Formula, Functional, Remark, Result
non-crystalline Si0.49Ti0.35Al0.16O1.92, ML-hybrid DFT (HSE06), a learned potential made the glass, estimated gap with tail states 4.44 eV
non-crystalline Ga8Sb12Se27Si19Te34, ML-r²SCAN+D3, a learned potential made the glass, estimated gap without tail states 1.51 eV
"non-crystalline SiMgTiOxNy (Si:Mg:Ti = 64:30:6, O:N = 75:25)", ML-DFT (r2SCAN), a learned potential made the glass, estimated gap with tail states 2.47 eV
non-crystalline Ga10Se64Si26, ML-hybrid DFT (HSE06), a learned potential made the glass, estimated gap without tail states 2.75 eV
non-crystalline Si0.66Al0.25Ta0.09O1.92, ML-DFT (r2SCAN), a learned potential made the glass, estimated gap with tail states 4.07 eV
amorphous Se51Sr49 oxynitride with 28% N, ML-DFT (r2SCAN), a learned potential made the glass, estimated gap with tail states 2.51 eV
non-crystalline Ge54S19Te27, ML-hybrid DFT (HSE06), a learned potential made the glass, estimated gap without tail states 1.45 eV
non-crystalline Ga33Se14Si24Te29, ML-hybrid DFT (HSE06), a learned potential made the glass, estimated gap without tail states 1.92 eV
non-crystalline Ga28Se72, ML-hybrid DFT (HSE06), a learned potential made the glass, estimated gap without tail states 1.96 eV
amorphous As51Si8Se33S8, ML-r²SCAN+D3, a learned potential made the glass, estimated gap without tail states 1.67 eV
non-crystalline Sb37Se63, ML-r²SCAN+D3, a learned potential made the glass, estimated gap without tail states 1.27 eV
non-crystalline Si0.38Y0.38Ta0.24O1.93, ML-hybrid DFT (HSE06), a learned potential made the glass, estimated gap with tail states 5.22 eV
non-crystalline Ge0.63Ta0.34Ti0.03O2.17, ML-hybrid DFT (HSE06), a learned potential made the glass, estimated gap with tail states 4.83 eV
"non-crystalline SiAlOxNy (Si:Al = 52:48, O:N = 64:36)", ML-DFT (r2SCAN), a learned potential made the glass, estimated gap with tail states 3.48 eV
amorphous Si15Ge5S58Se22, ML-r²SCAN+D3, a learned potential made the glass, estimated gap without tail states 2.30 eV
amorphous La42S35Ta15Y8 oxynitride with 25% N, ML-hybrid DFT (HSE06), a learned potential made the glass, estimated gap with tail states 4.00 eV
amorphous Si50Al50 oxynitride with 14% N, ML-hybrid DFT (HSE06), a learned potential made the glass, estimated gap with tail states 4.75 eV
"non-crystalline TiSiSrOxNy (Ti:Si:Sr = 60:28:12, O:N = 73:27)", ML-DFT (r2SCAN), a learned potential made the glass, estimated gap with tail states 2.23 eV
amorphous As77La23 oxynitride with 38% N, ML-DFT (r2SCAN), a learned potential made the glass, estimated gap with tail states 2.55 eV
non-crystalline Mg0.33Si0.3La0.26Y0.11O1.485, ML-hybrid DFT (HSE06), a learned potential made the glass, estimated gap with tail states 5.42 eV
amorphous Sc72Si28 oxynitride with 22% N, ML-DFT (r2SCAN), a learned potential made the glass, estimated gap with tail states 3.22 eV
amorphous La37Zn34Al29 oxide, ML-hybrid DFT (HSE06), a learned potential made the glass, estimated gap with tail states 4.61 eV
amorphous Y53Si24Sr23 oxide, ML-DFT (r2SCAN), a learned potential made the glass, estimated gap with tail states 4.14 eV
"non-crystalline SiAlYTiOxNy (Si:Al:Y:Ti = 73:18:6:3, O:N = 95:5)", ML-DFT (r2SCAN), a learned potential made the glass, estimated gap with tail states 3.29 eV
amorphous Si14Se86, ML-hybrid DFT (HSE06), a learned potential made the glass, estimated gap without tail states 2.42 eV
amorphous S54Y30Al16 oxynitride with 5% N, ML-DFT (r2SCAN), a learned potential made the glass, estimated gap with tail states 4.09 eV
non-crystalline Ga4Ge72Sn6Te18, ML-hybrid DFT (HSE06), a learned potential made the glass, estimated gap without tail states 1.40 eV
amorphous Si50La29Mg21 oxide, ML-DFT (r2SCAN), a learned potential made the glass, estimated gap with tail states 4.47 eV
non-crystalline Ga6Ge16Te78, ML-hybrid DFT (HSE06), a learned potential made the glass, estimated gap without tail states 1.24 eV
(MgO)0.624(Ga2O3)0.274(SrO)0.102 glass, ML-DFT (r2SCAN), a learned potential made the glass, estimated gap with tail states 3.31 eV
non-crystalline As21Ge16S63, ML-r²SCAN+D3, a learned potential made the glass, estimated gap without tail states 2.33 eV
non-crystalline As53Te47, ML-hybrid DFT (HSE06), a learned potential made the glass, estimated gap without tail states 1.35 eV